Surrogate-model predictions

Calculations on substitutional Ta on the Si site next to Mg occupying one Si site in β-Si3N4 with ML-HSE06 yield a fixed-charge binding energy (q = -1) of 1.42 eV.

With estimated HSE06, we obtain for the F-on-O substitution next to one Sn atom in place of a host Zr atom in monoclinic ZrO2 (space group P21/c) a neutral-state association energy of 1.07 eV.

With estimated r2SCAN, we obtain for ruthenium migration by the interstitial mechanism in BAs (space group F-43m) (zinc-blende, charge +1) a long-range migration barrier of 1.91 eV.

With surrogate HSE06, we obtain for substitutional Ge on the In sublattice next to Ni in place of one In atom in bixbyite In2O3 (remark: shallow levels aren't counted) a transition level below conduction band (+1/0) of 1.64 eV.

Calculations on C on O's site next to P on Hf's site in monoclinic HfO2 with ML-estimated HSE06 yield a charge-conserving binding energy for C_O(+6) + P_Hf(+1) → C_O–P_Hf(+7) of 0.36 eV.

Calculations on Be at a site normally held by Ga paired with Na occupying one Ga site at nearest-neighbour distance in zinc-blende GaAs with surrogate HSE06 (remark: shallow levels aren't counted) yield an energy of the -1/-2 transition above the valence band top of 0.4 eV.

With ML-HSE, we obtain for a vanadium interstitial paired with a vacant Si site in 4H-SiC (remark: shallow levels aren't counted) a transition level below conduction band (+1/0) of 1.75 eV.

Calculations on the Ge_Al-Si_Al complex in zinc-blende AlAs (space group F-43m) with surrogate HSE06 yield a stabilization energy of the pair in Ge_Al(+1) + Si_Al(+1) → Ge_Al–Si_Al(+2) of -0.32 eV.

Calculations on a nearest-neighbor pair of a Be interstitial and Al substituting for Sr in antiferrodistortive SrTiO3 with ML-predicted HSE06 yield a binding energy of the complex formed via Al_Sr(+1) + Be_i(+2) → Al_Sr–Be_i(+3) of 0.47 eV.

Calculations on the N_i defect with a single La atom replacing Ge as its nearest neighbour in alpha-quartz GeO2 with ML-predicted HSE06 (remark: shallow levels aren't counted) yield a transition level above valence band (-1/-2) of 4.41 eV.

With estimated HSE06, we obtain for Ta_Ga with a neighbouring V_Ga in the -1 charge state in GaN (wurtzite) a long-range migration barrier of 2.65 eV.

With ML-HSE06, we obtain for the Cd_Zr-N_O complex in ZrSiO4 (space group I41/amd) (remark: shallow levels aren't counted) an energy of the +1/0 transition above the valence band top of 1.95 eV.

Calculations on Mn_i, q = +1 in CdTe (space group F-43m) (zinc-blende) with ML-predicted r2SCAN yield an activation energy for migration of 0.51 eV.

Calculations on As on Hf's site next to interstitial N in Hf0.5Zr0.5O2 in hafnia's polar orthorhombic form, with Hf and Zr in alternate (001) planes with estimated HSE06 yield a binding energy (Fermi level at the conduction band's bottom) of 0.21 eV.

Calculations on the Na_Zn-Co_i complex in zinc-blende ZnS with ML-HSE06 yield a binding energy of the complex formed via Na_Zn(-1) + Co_i(+1) → Na_Zn–Co_i(0) of 0.72 eV.

Calculations on Zn on Al's site next to interstitial O in α-Al2O3 (space group R-3c) with ML-HSE06 (remark: shallow levels aren't counted) yield a 0/-1 ionization level above the VBM of 1.93 eV.